Surrogate-model predictions

ML-r2SCAN+rVV10 run on Cu (100) with a HfB2 (11-20) overlayer finished: ideal work of separation = 3.79 J/m^2
ML-r2SCAN+rVV10 run on R-3 Mo3Te4(10-11) on Pmmn Cu3Ge(001) finished: ideal work of separation = 1.07 J/m^2
ML-r2SCAN+rVV10 run on TiN (100) with a V5Si3 (110) overlayer finished: ideal work of separation = 2.69 J/m^2
ML-r2SCAN+rVV10 run on InSb (100) with a Co2FeGa (100) overlayer (remark: this method failed a lab check: work of separation) finished: ideal work of separation = 2.26 J/m^2
ML-r2SCAN+rVV10 run on PrScO3 (100) with a NdSF (001) overlayer finished: ideal work of separation = 1.03 J/m^2
ML-r2SCAN+rVV10 run on Rh (110) with a Ti2AlN (0001) overlayer finished: ideal work of separation = 6.01 J/m^2
ML-r2SCAN+rVV10 run on P6/mmm LaCu2(10-10) on P42/mnm MgF2(100) (remark: this method failed a lab check: work of separation) finished: ideal work of separation = 0.53 J/m^2
ML-r2SCAN+rVV10 run on Co2AlSi2 (0001) with a ZrB12 (111) overlayer finished: ideal work of separation = 3.33 J/m^2
ML-r2SCAN+rVV10 run on B13C2 (01-15) with a NiB (010) overlayer finished: ideal work of separation = 2.64 J/m^2
ML-r2SCAN+rVV10 run on P-6m2 WC(10-10) on Fm-3m YN(100) (remark: this method failed a lab check: work of separation) finished: ideal work of separation = 1.49 J/m^2
ML-r2SCAN+rVV10 run on W(110) on Zr-ended CaZrO3(010) (orthorhombic perovskite structure) (remark: this method failed a lab check: a work of adhesion's change between two substrates) finished: ideal work of separation = 1.98 J/m^2
ML-r2SCAN+rVV10 run on Cmmm BiTi8O7(010) on Fm-3m RbI(100) (remark: this method failed a lab check: work of separation) finished: ideal work of separation = 0.42 J/m^2
ML-r2SCAN+rVV10 run on I41/amd ScPO4(100) on I41/amd HfSiO4(100) finished: ideal work of separation = 2.36 J/m^2
ML-r2SCAN+rVV10 run on Fm-3m BaSe(100) on R-3m AgInO2(01-12) finished: ideal work of separation = 0.79 J/m^2
ML-r2SCAN+rVV10 run on Cu3Au(111) on TiN(110) (rock salt structure) (remark: this method has passed no lab check, and failed one on pairs that react) finished: ideal work of separation = 2.57 J/m^2
ML-r2SCAN+rVV10 run on R-3m Sr2NI(0001) on Fd-3m Lu2Ti2O7(110) finished: ideal work of separation = 0.2 J/m^2
ML-r2SCAN+rVV10 run on P6/mmm YbSi2(10-11) on I-42d ZnGeAs2(110) (remark: this method failed a lab check: work of separation) finished: ideal work of separation = 1.3 J/m^2
ML-r2SCAN+rVV10 run on trigonal La2O3 (01-11) with a MnIr (110) overlayer (remark: this method failed a lab check: work of separation) finished: ideal work of separation = 1.71 J/m^2
ML-r2SCAN+rVV10 run on I4/m Zr5Te4(110) on Ia-3 Pr2O3(110) (remark: this method failed a lab check: work of separation) finished: ideal work of separation = 1.11 J/m^2
ML-r2SCAN+rVV10 run on KLaO2 (0001) with a GdVO4 (100) overlayer finished: ideal work of separation = 0.58 J/m^2
ML-r2SCAN+rVV10 run on CuAlSe2 (110) with a SrRuO3 (100) overlayer (remark: this method failed a lab check: work of separation) finished: ideal work of separation = 1.77 J/m^2
ML-r2SCAN+rVV10 run on V5Si3 (100) with a W5Si3 (100) overlayer finished: ideal work of separation = 5.9 J/m^2
ML-r2SCAN+rVV10 run on LaNbO4 (110) with a MgTe2 (100) overlayer finished: ideal work of separation = 0.44 J/m^2
ML-r2SCAN+rVV10 run on RuAl2 (111) with a MoGe2 (001) overlayer (remark: this method failed a lab check: work of separation) finished: ideal work of separation = 2.98 J/m^2
ML-r2SCAN+rVV10 run on FeS2 (100) with a LaNi2 (100) overlayer (remark: this method failed a lab check: work of separation) finished: ideal work of separation = 2.48 J/m^2
ML-r2SCAN+rVV10 run on NdGa2 (0001) with a Cu3Au (110) overlayer finished: ideal work of separation = 2.96 J/m^2
ML-r2SCAN+rVV10 run on Rh (001) in contact with SiO2 (111) (α-cristobalite type) (remark: this method failed a lab check: a work of adhesion's change between two substrates) finished: ideal work of separation = 1.03 J/m^2
ML-r2SCAN+rVV10 run on P63/mmc WB2(0001) on I4/mmm Hf3Te2(001) finished: ideal work of separation = 1.88 J/m^2
ML-r2SCAN+rVV10 run on Ca4Sb2O (001) with a CaS (100) overlayer finished: ideal work of separation = 0.44 J/m^2
ML-r2SCAN+rVV10 run on TbMg (110) with a Ti6Ge5 (010) overlayer finished: ideal work of separation = 2.3 J/m^2
ML-r2SCAN+rVV10 run on K2Se3 (110) with a TiO2 (110) [P42/mnm] overlayer finished: ideal work of separation = 0.45 J/m^2
ML-r2SCAN+rVV10 run on SrWO4 (001) with a B13C2 (01-12) overlayer (remark: this method failed a lab check: work of separation) finished: ideal work of separation = 2.4 J/m^2